Surrogate-model predictions for real and hypothetical materials

We ran ML-r2SCAN on SrZn3S4 (I-42m, No. 121) and found that its binding energy of the hole polaron is 64 meV.
When KP4N7 (Pnma, No. 62) is calculated with ML-r2SCAN, the binding energy of the hole polaron is 281 meV.
When Th9Nb2Ge3O17 (R-3m, No. 166) is calculated with ML-r2SCAN, the binding energy of the hole polaron is 115 meV.
When Sr2CaAl6Te8Se4 (Cmmm) is calculated with ML-r2SCAN+rVV10 and r2SCAN, the binding energy of the hole polaron is 38 meV.
When SnBPSe2S2 (P2_1, No. 4) is calculated with ML-r2SCAN+rVV10 and r2SCAN, the binding energy of the hole polaron is 38 meV.
When SrCa2B2N4 (Cm, No. 8) is calculated with ML-r2SCAN, the binding energy of the hole polaron is 188 meV.
When Sr4Li3Al4Zn2BiAs8 (C2/m) is calculated with ML-r2SCAN+rVV10 and r2SCAN, the binding energy of the hole polaron is 19.3 meV.
When B3Au2Se3N10O31 (P1) is calculated with ML-r2SCAN+rVV10 and r2SCAN, the binding energy of the hole polaron is 249 meV.